Calculated results with some random noise added

formula & space group & case & theory & remark & result \\
\hline
α-Al2O3 & - & vacancy left by a missing O atom directly beside a vacancy on the O sublattice & approximate HSE06 & - & binding energy with pair and constituents neutral 0.16 eV \\
4H-SiC & - & C interstitial and As on the Si sublattice side by side & approximate HSE06 & - & binding energy of the 0 complex 0.63 eV \\
monoclinic HfO2 & - & strontium in place of one hafnium atom paired with strontium on the hafnium site & approximate HSE06 & the host may rearrange around Sr_Hf–Sr_Hf(0); the host may rearrange around Sr_Hf(0) & charge-conserving binding energy for Sr_Hf(0) + Sr_Hf(0) → Sr_Hf–Sr_Hf(0) 1.27 eV \\
β-Ga2O3 & C2/m & nearest-neighbor pair of substitutional beryllium on the gallium sublattice and substitutional beryllium on the gallium sublattice & approximate HSE06 & the host may rearrange around Be_Ga–Be_Ga(+2) & binding energy of the pair in charge state +2 0.16 eV \\
monoclinic ZrO2 & - & Ta_Zr substitutional defect next to C at a site normally held by O & approximate HSE06 & - & defect-pair binding energy for C_O(-2) + Ta_Zr(+1) → C_O–Ta_Zr(-1) 0.97 eV \\
wurtzite GaN & - & complex of the B_Ga substitutional defect and a single Ga interstitial at nearest-neighbour separation & approximate HSE06 & B_Ga–Ga_i(+3) has rearranged away from the named sites & binding energy when E_F lies at the valence band's top 3.4 eV \\
2H-MoS2 & P63/mmc & Ti on the Mo sublattice adjacent to N substituting for S & approximate HSE06 & - & binding energy (positive if they attract) (between neutral defects) 0.28 eV \\
zircon-type HfSiO4 & - & single N atom replacing O immediately neighbouring a single Al atom replacing Si & approximate HSE06 & - & binding energy (positive if they attract) (Al_Si(-1) + N_O(-1) → Al_Si–N_O(-2)) -1.08 eV \\